ML-r2SCAN gives cubic La₄Y₃ScSi₄Ni₃Rh (F4̄3m) an elastic constant C12 of 56 GPa.